Estimates, from a fitted model

Table. ML-estimated forbidden gap [eV].
Ga4HgTeAs4 (R3m): 0.72
MgCuSbSe3: 1.1
Rb2In4GeO9: 3.2
K2Gd2Sb2S9: 2.0
Ce2Ge3Mg3P8: 1.2
CsNi(BS2)3: 2.1
Cu6As0.02P0.98S5Cl (F-43m): 2.2
Zr0.4Hf0.6N1.33: 1.5
Ba0.06EuMg1.94Bi2: 0.27
Ba2Y0.8In0.2Ag5S6: 1.9
Bi0.4Sb0.6S: 0.77
Nb11(CoO15)2: 2.4
Na0.3Li0.7AlS2: 4.5
Cs1.85K0.15InAgBr6: 2.4
Sr7H12Br2: 4.0
LuAgTe2: 1.2
BaPr2ZnPb3S8: 1.9
CuK4O12W3: 2.6
RbEr9(Zn2Se9)2: 2.0
Sr2Ni0.92Mg0.08WO6: 3.2